Output of a DFT surrogate.

ML-r2SCAN+rVV10 with HSE06 band edges run on V2O5 [P21/m], Si on V's site (remark: further charges may be stable) finished: transition level above valence band (0/-1) = 1.51 eV
ML-HSE06 run on Ca2Sn7O16 [R-3], Al on Sn's site (remark: further charges may be stable) finished: transition level above valence band (0/-1) = 1.15 eV
ML-HSE06 run on Cd3GeO5 [P4/nmm], N on O's site (remark: further charges may be stable) finished: transition level above valence band (0/-1) = 1.26 eV
ML-r2SCAN with HSE06 band edges run on SrSO4 [Pnma], N on O's site (remark: further charges may be stable) finished: transition level above valence band (0/-1) = 2.73 eV
ML-r2SCAN+rVV10 with HSE06 band edges run on Hf1 S2 [P6₃/mmc], H interstitial (remark: further charges may be stable) finished: transition level above valence band (0/-1) = 1.80 eV
ML-r2SCAN+rVV10 with HSE06 band edges run on S3 Ti1 [P2₁/m], As substituting for S (remark: further charges may be stable) finished: transition level above valence band (0/-1) = 0.55 eV
ML-HSE06 run on Br2 Sr1 [Pnma], Br vacancy (remark: further charges may be stable) finished: transition level above valence band (0/-1) = 5.02 eV
ML-HSE06 run on YSi3N5 [P212121], Ti on Si's site (remark: further charges may be stable) finished: transition level above valence band (0/-1) = 3.81 eV
ML-HSE06 run on In2 Se5 [C2], In vacancy (remark: further charges may be stable) finished: transition level above valence band (0/-1) = 0.49 eV
ML-DD-RSH-CAM run on F4 Sr1 Zn1 [P2₁/c], O substituting for F (remark: further charges may be stable) finished: transition level above valence band (0/-1) = 6.20 eV
ML-HSE06 run on Cu1 Sr1 Te3 Y1 [Cmcm], Sr antisite on the Y site (remark: further charges may be stable) finished: transition level above valence band (0/-1) = 0.00 eV
ML-r2SCAN with HSE06 band edges run on MgTiIrAl [F-43m], B on Al's site (remark: further charges may be stable) finished: transition level above valence band (0/-1) = 1.08 eV
ML-HSE06 run on Ba1 S3 [P-42₁m], N substituting for S (remark: further charges may be stable) finished: transition level above valence band (0/-1) = 1.73 eV
ML-HSE06 run on As1 Ga4 Sb3 [P-43m], Au substituting for Ga (remark: further charges may be stable) finished: transition level above valence band (0/-1) = 0.07 eV
ML-r2SCAN with HSE06 band edges run on Cs1 Nb1 O3 [R-3], Nb vacancy (remark: further charges may be stable) finished: transition level above valence band (0/-1) = 2.04 eV
ML-r2SCAN with HSE06 band edges run on Ag3 Cr1 Se2 [I4₁32], N substituting for Se (remark: further charges may be stable) finished: transition level above valence band (0/-1) = 0.08 eV